Surrogate-model predictions

At the estimated HSE06 level, one O atom in an interstitial position directly beside Te occupying one O site in β-Ga2O3 (remark: shallow levels aren't counted) shows a ε(0/-2) above the valence band maximum of 3.24 eV.
At the estimated HSE06 level, interstitial gallium beside a Se_N substitution in wurtzite GaN in P63mc (remark: shallow levels aren't counted) shows a transition level above valence band (+4/+2) of 1.5 eV.
At the ML-HSE06 level, a complex of Cl substituting for O and a Ni atom at an interstitial site in baddeleyite (ZrO2) (remark: shallow levels aren't counted) shows a thermodynamic +3/+2 level above the valence band of 2.09 eV.
At the ML-HSE06 level, a complex of Ga on the Al site and substitutional Se on the O sublattice in θ-Al2O3 in C2/m (remark: shallow levels aren't counted) shows a thermodynamic charge transition level (+2/+1) from the valence band of 0.95 eV.